Estimates, from a fitted model

# ML-estimated incompressibility [gigapascals]; ML-estimated formation enthalpy [eV/atom]; ML-estimated mean atomic volume [Å³]
CCr2Ge2 | 140 -0.10 12.47
CoAsO4 | 61 -1.34 11.75
Ca2FeH6 | 62 -0.57 9.69
Bi3Te0.36Zr0.64I | 29 -0.42 34.3
SrLiVO4 | 66 -2.83 13.36
Al0.19Zr0.3F3.81 | 13 -1.99 15.18
NdFeAsO0.9F0.1 | 100 -1.94 16.96
KCo10 | 120 0.05 13.12
Cs2CoNiF6 | 44 -2.60 16.64
SrMnSi2 | 70 -0.40 20.1
Fe4SnC4 | 170 0.20 10.30
CeO | 130 -3.16 16.16
PdMn10O15 | 150 -1.91 10.80
NZn | 130 0.10 11.24
Te0.1Os0.9O2 | 250 -1.04 11.16
MnYSe3 [R-3] | 55 -1.44 23.7
Co0.625GeNi0.625 | 160 -0.28 12.77
EuMgS3 | 66 -1.76 21.4
SmGaS3 | 72 -1.66 21.5
TiNbRuC | 240 -0.64 13.02
MgBiSIn [P4/nmm] | 46 -0.59 28.3
La2Pb2S7 [Fd-3m] | 56 -1.33 24.7
Tl3S4 | 23 -0.26 26.0
ZrFe1.4Mn0.6 | 150 -0.24 14.91